formula	theory	remark	average bond distance [Å]
amorphous Fe75B14C6Mo5	ML-r²SCAN	a learned potential made the glass	2.493
amorphous Te49Se40Sb11	ML-r²SCAN+rVV10	a learned potential made the glass	2.687
amorphous In2O3-Al2O3-SnO2 (molar ratio 32.5:26.2:41.3)	ML-r²SCAN+rVV10	a learned potential made the glass	2.032
amorphous Ge59Ni24O17 (mass density 2.453 g cm⁻³)	ML-r²SCAN+rVV10	a learned potential made the glass	2.209
amorphous Te32Ge29S20Fe19	ML-r²SCAN+rVV10	a learned potential made the glass	2.511
amorphous ZnO-Al2O3-HfO2-MgO (molar ratio 73.1:7.5:9.7:9.7)	ML-r²SCAN+rVV10	a learned potential made the glass	1.972
amorphous B64Si19Zr17	ML-r²SCAN	a learned potential made the glass	2.306
amorphous Pb28Ga6Se46S20	ML-r²SCAN+rVV10	a learned potential made the glass	2.615
amorphous Fe68B16Ta8Zn8	ML-r²SCAN	a learned potential made the glass	2.538
amorphous Al0.53Ba0.28Hf0.19O0.64N0.54	ML-r²SCAN+rVV10	a learned potential made the glass	2.268
amorphous W16Te50Sb34	ML-r²SCAN+rVV10	a learned potential made the glass	2.786
amorphous Al2O3-Nb2O5 (molar ratio 92:8)	ML-r²SCAN+rVV10	a learned potential made the glass	1.829
amorphous La2O3-Ta2O5 (molar ratio 80:20)	ML-r²SCAN+rVV10	a learned potential made the glass	2.392
amorphous Se51Ge22Y14Te13	ML-r²SCAN+rVV10	a learned potential made the glass	2.543
amorphous N48Ti28Mg24	ML-r²SCAN	a learned potential made the glass	2.370
amorphous Ni86P14 oxide	ML-r²SCAN+rVV10	a learned potential made the glass	1.971